Estimated by a model fitted to DFT

With ML-r²SCAN+rVV10, we obtain for Sr2Si(001) covered by Ni(111) (remark: this method failed a lab check: work of separation) a work of separation per unit area of 2.17 J m-2.
Calculations on RbSmS2(11-20) covered by NdS(100) with ML-r²SCAN+rVV10 (remark: this method failed a lab check: work of separation) yield a work of separation per unit area of 0.85 J m-2.
Calculations on Ni3P(110) covered by ZrIr3(100) with ML-r²SCAN+rVV10 yield a work of separation per unit area of 3.81 J m-2.
With ML-r²SCAN+rVV10, we obtain for Li3Sb(100) covered by LiF(100) a work of separation per unit area of 0.46 J m-2.
Calculations on ZrSe3(001) covered by YB2(10-11) with ML-r²SCAN+rVV10 (remark: this method failed a lab check: work of separation) yield a work of separation per unit area of 1.57 J m-2.
Calculations on RuO2(100) covered by Nb(111) with ML-r²SCAN+rVV10 yield a work of separation per unit area of 5.23 J m-2.
Calculations on F-43m AlAs(110) on Pnnm OsSb2(101) with ML-r²SCAN+rVV10 yield a work of separation per unit area of 1.38 J m-2.
Calculations on Bi(0001)/BaO-terminated BaZrO3(001) with ML-r²SCAN+rVV10 (remark: this method failed a lab check: a work of adhesion's change between two substrates) yield an interface separation energy of 0.38 J m-2.
Calculations on CdAs2(110) covered by Ta2O5(100) with ML-r²SCAN+rVV10 yield a work of separation per unit area of 0.74 J m-2.
With ML-r²SCAN+rVV10, we obtain for CaIr2P2(10-10) covered by Sb(01-15) (remark: this method failed a lab check: work of separation) a work of separation per unit area of 1.28 J m-2.
With ML-r²SCAN+rVV10, we obtain for Li2Te(111) covered by Ba2NF(10-14) a work of separation per unit area of 0.71 J m-2.
With ML-r²SCAN+rVV10, we obtain for PtSe2(0001) covered by V2AlC(0001) a work of separation per unit area of 2.46 J m-2.
Calculations on V3Ge(100) covered by Pt(111) with ML-r²SCAN+rVV10 yield a work of separation per unit area of 4.99 J m-2.
Calculations on Hf3Ge2(100) covered by SmRh(110) with ML-r²SCAN+rVV10 yield a work of separation per unit area of 3.08 J m-2.
Calculations on Ag2F(01-11) covered by Co2MnGe(110) with ML-r²SCAN+rVV10 yield a work of separation per unit area of 2.1 J m-2.
With ML-r²SCAN+rVV10, we obtain for Ba(110)/LiCl(110) (remark: this method failed a lab check: a work of adhesion's change between two substrates) an interface separation energy of 0.48 J m-2.
With ML-r²SCAN+rVV10, we obtain for CaI2(0001) covered by Th3N4(0001) a work of separation per unit area of 0.22 J m-2.
Calculations on VRh3(100) covered by Bi4Se3(0001) with ML-r²SCAN+rVV10 yield a work of separation per unit area of 2.75 J m-2.
With ML-r²SCAN+rVV10, we obtain for TbN(100) covered by Sr2Si(100) a work of separation per unit area of 0.76 J m-2.
Calculations on Cr(110) on LaAlO3(10−14) (rhombohedral perovskite structure) with ML-r²SCAN+rVV10 (remark: this method failed a lab check: a work of adhesion's change between two substrates) yield an interface separation energy of 1.93 J m-2.
With ML-r²SCAN+rVV10, we obtain for HoAuSn(110) covered by BaHBr(001) a work of separation per unit area of 0.61 J m-2.
With ML-r²SCAN+rVV10, we obtain for TaAs(103) covered by Co2B(101) a work of separation per unit area of 2.77 J m-2.
With ML-r²SCAN+rVV10, we obtain for hexagonal NbN(10-10) covered by NiGe(001) a work of separation per unit area of 1.87 J m-2.
With ML-r²SCAN+rVV10, we obtain for TiO2(101) [P42/mnm] covered by Li2Te(111) a work of separation per unit area of 0.53 J m-2.
With ML-r²SCAN+rVV10, we obtain for I4/mmm HfH2(101) on P42/nmc Nb4O5(100) a work of separation per unit area of 2.57 J m-2.
Calculations on TeO3(01-12) covered by BAs(110) with ML-r²SCAN+rVV10 yield a work of separation per unit area of 3.31 J m-2.
Calculations on Gd3BiO3(100) covered by MnGa(001) with ML-r²SCAN+rVV10 (remark: this method failed a lab check: work of separation) yield a work of separation per unit area of 2.22 J m-2.
With ML-r²SCAN+rVV10, we obtain for CaS(100) covered by LaH2(111) (remark: this method failed a lab check: work of separation) a work of separation per unit area of 0.61 J m-2.
With ML-r²SCAN+rVV10, we obtain for Li2S(110) covered by BiInO3(100) a work of separation per unit area of 1.18 J m-2.
Calculations on Hf2N2S(0001) covered by Ti2AlC(0001) with ML-r²SCAN+rVV10 (remark: this method failed a lab check: work of separation) yield a work of separation per unit area of 3.48 J m-2.
Calculations on P63/mmc Hf(0001) on Fm-3m AgBr(111) with ML-r²SCAN+rVV10 (remark: this method failed a lab check: work of separation) yield a work of separation per unit area of 2.17 J m-2.
With ML-r²SCAN+rVV10, we obtain for Sm2O2S(01-11) covered by PtSn2(110) (remark: this method failed a lab check: work of separation) a work of separation per unit area of 0.58 J m-2.